* Cs1 Nd1 O12 P4 in P2_1: ML-DFT-r2SCAN ν of the strongest IR band 1040 1/cm
* Nb(111)/ZrSiSe(001): ML-r²SCAN+rVV10 minimum atom–atom distance between film and substrate 2.53 angstrom
* Mn1 O12 P4 Zn1 in C2/c: ML-r²SCAN+U estimated min. direct gap 4.57 eV
* Cr1 F5 In2 in P-1: ML-r²SCAN+U energy change from FM to the most stable non-FM ordering -1 meV per magnetic atom